Neither calculated nor measured, every value below is a machine-learned model's estimate of what the named method would find. Some random noise has been added.

Our ML-HSE06 estimate of the binding energy of the added interstitial for Ta at an interstitial site attached to a vacancy whose nearest neighbours include three Bi in silicon-I (remark: all defects neutral) is 1.78 eV.
The short answer is that the ML-HSE06 binding energy (positive if they attract) (between neutral defects) for the complex formed by a La atom occupying a Ge lattice site and a Li atom occupying a Ge lattice site (La_Ge–Li_Ge) in zinc-blende SiGe (ordered alloy) is 1.5 eV.
Here the complex binding energy (> 0 is attractive) for neutral defects for an Ag–Sc defect pair (Agᵢ–Scᵢ) in diamond cubic Si (Fd3̄m) is given by ML-HSE06 as about 1.32 eV.
Going by ML-HSE06, the binding energy of the complex for neutral defects (positive = bound) for the tin–cadmium complex (Sn_Ge–Cd_Si) in zinc-blende Si0.5Ge0.5 (F-43m, ordered alloy) should be 0.1 eV.
At the ML-HSE06 level, the overall binding energy for a single ZnBe3V defect in diamond-cubic Ge (Fd-3m, cubic) (remark: all defects neutral) is about 3.0 eV.
ML-HSE06 | a Cd dopant on a Ge site adjacent to a W dopant on a Si site (Cd_{Ge}–W_{Si}) in zinc-blende Si0.5Ge0.5 (ordered mixed crystal) | pairing energy (neutral pair from neutral constituents, positive if bound) | 0.0 eV
Based on ML-HSE06, the binding energy of the complex (isolated defects minus complex) for neutral defects for the As-Na pair (As_Ge–Na_i) in zinc-blende Si0.5Ge0.5 (F-43m, cubic, ordered alloy structure) is estimated at 0.43 eV.
Within ML-HSE06, the capture energy (drop in energy on adding one neutral interstitial to the neutral cluster) for a single Zn interstitial attached to a vacancy with three N on neighbouring lattice sites in diamond-cubic germanium comes to 3.41 eV.
The entry for a monovacancy with one Se substituted in its first shell in elemental silicon with interstitial Ni attached records the ML-HSE06 neutral-interstitial binding energy as 3.52 eV.
Density functional theory with ML-HSE06 puts the sequential binding energy (energy with which the preformed neutral cluster holds one further neutral interstitial) for a vacant site bordered by three Se in substitutional positions in diamond cubic Si (Fd-3m, No. 227) with a single N interstitial attached at 1.7 eV.
For a system consisting of Cu on Si's site next to interstitial Fe in diamond cubic Si (Fd-3m), the ML-HSE06 binding energy (positive if they attract) (between neutral defects) is 2.1 eV.
Next is a complex of a zirconium interstitial and germanium-site aluminum in zinc-blende Si0.5Ge0.5 (F-43m, an ordered alloy), where ML-HSE06 puts the association energy for neutral pair from neutral constituents (positive means attraction) at 1.64 eV.
Using ML-HSE06, we find that the binding energy (positive if they attract) (between neutral defects) for a pair made of a Na atom occupying a Si lattice site and an Y atom occupying a Ge lattice site in zinc-blende SiGe (ordered alloy phase) is 3.59 eV.
